Estimated by a model fitted to DFT

Crystal & Space group & Case & Theory & Remark & Result \\
\hline
monoclinic HfO₂ & - & Mo_Hf-Sr_Hf pair & ML-estimated HSE06 & shallow levels aren't counted & (-/2-) double acceptor level below the conduction band 1.94 eV \\
2H-WSe₂ & - & Sr_W-Hᵢ pair & estimated HSE06 & - & E_b (neutral pair from neutral constituents, energy cost of separating the pair) 1.69 eV \\
AlN & - & Mg_Al-Beᵢ pair & ML-predicted HSE06 & - & E_b (p-type limit, E_F = E_v, energy cost of separating the pair) 0.95 eV \\
α-Al₂O₃ & - & Ti_Al-Feᵢ pair & surrogate HSE06 & - & E_b (E_F = E_v + E_g/2, energy cost of separating the pair) 0.53 eV \\
ZnGaInO₄ & P2/m & Na_Ga-O_Ga pair, long-range-ordered alloy & ML-HSE06 & - & E_b (Na_Ga (q = -2) + O_Ga (q = 0) → (Na_Ga-O_Ga) (q = -2), energy cost of separating the pair) 0.92 eV \\
hexagonal La₂O₃ & P3̄m1 & Crᵢ-Oᵢ pair & ML-estimated HSE06 & - & E_b (Crᵢ (q = +1) + Oᵢ (q = -2) → (Crᵢ-Oᵢ) (q = -1), energy cost of separating the pair) 0.73 eV \\
GaN & - & As_Ga-Hf_Ga pair & ML-predicted HSE06 & - & E_b (neutral pair from neutral constituents, energy cost of separating the pair) 0.45 eV \\
diamond cubic Si & Fd-3m & As on Si's site next to Ru on Si's site & ML-HSE06 & - & E_b (As_Si (q = +1) + Ru_Si (q = +1) → (As_Si-Ru_Si) (q = +2), energy cost of separating the pair) -0.17 eV \\
β-Si₃N₄ & P6₃/m & Hf_Si-Zr_Si pair & ML-estimated HSE06 & shallow levels aren't counted & (0/-) acceptor level above the valence band 4.07 eV \\
AlAs & - & P_Al-Re_Al pair & ML-HSE06 & shallow levels aren't counted & (3+/2+) triple donor level above the valence band 0.28 eV \\
β-Ga₂O₃ & C2/m & Hf_Ga-I_O pair & ML-predicted HSE06 & shallow levels aren't counted & (3+/2+) triple donor level above the valence band 0.37 eV \\
C & Fd3̄m & Pd_C-Cᵢ pair & surrogate HSE06 & - & E_b (Pd_C (q = +1) + Cᵢ (q = 0) → (Pd_C-Cᵢ) (q = +1), energy cost of separating the pair) 4.23 eV \\
HfSiO4 & I41/amd & Al on Si's site next to a vacancy of Hf & ML-predicted HSE06 & shallow levels aren't counted & (2+/+) double donor level above the valence band 0.32 eV \\
GaSb & - & Ba_Ga-Cᵢ pair & ML-HSE06 & - & E_b (Ba_Ga (q = -1) + Cᵢ (q = +2) → (Ba_Ga-Cᵢ) (q = +1), energy cost of separating the pair) 0.95 eV \\
ZnTe & - & oxygen–vacancy pair moving on the tellurium sublattice, +1 charge state & ML-r2SCAN & - & migration barrier 1.89 eV \\
anatase TiO₂ & - & Ag_Ti-Cu_Ti pair & estimated HSE06 & - & E_b (n-type limit, E_F = E_c, energy cost of separating the pair) -0.61 eV \\